Estimated by a model fitted to DFT

With estimated r²SCAN+rVV10, we obtain for I4/mmm Bi2O2Te(103) on P-1 Mg2V2O7(001) a work of separation of 0.71 J/m².
With estimated r²SCAN+rVV10, we obtain for cubic Nb3Ge(100) on orthorhombic Nb2B3(010) a work of separation of 4.3 J/m².
Calculations on C2/m In2Ge2O7(010) on Fd-3m C(111) with estimated r²SCAN+rVV10 yield a work of separation of 1.07 J/m².
Calculations on Im-3m Mo(100) on Fddd TiGe2(001) with estimated r²SCAN+rVV10 yield a work of separation of 4.18 J/m².
With estimated r²SCAN+rVV10, we obtain for P63/mmc Sr(10-10) on Pmmn Cu3Ge(100) a work of separation of 1.77 J/m².
With estimated r²SCAN+rVV10, we obtain for R-3 La4Ti3O12(0001) on P42/m La2Pd2O5(110) a work of separation of 1.73 J/m².
With estimated r²SCAN+rVV10, we obtain for TiSi2(001) [Fddd] on cubic LaMg(110) a work of separation of 2.33 J/m².
Calculations on Pnma HfSi(110) on Fd-3m PrPt2(100) with estimated r²SCAN+rVV10 yield a work of separation of 3.24 J/m².
Calculations on orthorhombic NdGaO3(110) on rhombohedral ScCl3(0001) with estimated r²SCAN+rVV10 yield a work of separation of 0.37 J/m².
Calculations on orthorhombic Nb3B4(001) on monoclinic TiS3(10-1) with estimated r²SCAN+rVV10 (remark: this method failed a lab check: work of separation) yield a work of separation of 3.77 J/m².
With estimated r²SCAN+rVV10, we obtain for C15 HfMo2(100) on trigonal Ti2O(0001) a work of separation of 4.74 J/m².
Calculations on hexagonal La(0001) on orthorhombic Hf3AlN(001) with estimated r²SCAN+rVV10 yield a work of separation of 2.34 J/m².
Calculations on hexagonal AlB2(10-11) on fcc Ag(110) with estimated r²SCAN+rVV10 yield a work of separation of 1.87 J/m².
Calculations on orthorhombic Ag3Sn(001) on tetragonal NbPd3(001) with estimated r²SCAN+rVV10 yield a work of separation of 2.93 J/m².
With estimated r²SCAN+rVV10, we obtain for P42/mbc SeO2(100) on P-6m2 GaSe(0001) a work of separation of 0.19 J/m².
Calculations on hexagonal WS2(0001) on palmierite-type Ba3V2O8(01-12) with estimated r²SCAN+rVV10 yield a work of separation of 0.28 J/m².
Calculations on rock-salt MgO(100) on cubic LaN(100) with estimated r²SCAN+rVV10 yield a work of separation of 0.56 J/m².
Calculations on bcc Na(111) on cubic Ir(111) with estimated r²SCAN+rVV10 yield a work of separation of 2.03 J/m².
Calculations on Pnma PdSi(111) on I4/mmm TaNi2(001) with estimated r²SCAN+rVV10 yield a work of separation of 4.04 J/m².
With estimated r²SCAN+rVV10, we obtain for tetragonal AgYTe2(001) on rock-salt TbN(100) a work of separation of 0.68 J/m².
Calculations on orthorhombic FeAl6(100) on cubic HfO2(110) with estimated r²SCAN+rVV10 (remark: this method failed a lab check: work of separation) yield a work of separation of 1.96 J/m².
Calculations on fluorite-type NiSi2(110) on hexagonal Mo2GaC(0001) with estimated r²SCAN+rVV10 yield a work of separation of 4.36 J/m².
With estimated r²SCAN+rVV10, we obtain for Fm-3m SrO(100) on I4/mmm Bi2O2Te(101) a work of separation of 0.79 J/m².
Calculations on δ-Ni2Si(101) on orthorhombic CrB(010) with estimated r²SCAN+rVV10 yield a work of separation of 4.54 J/m².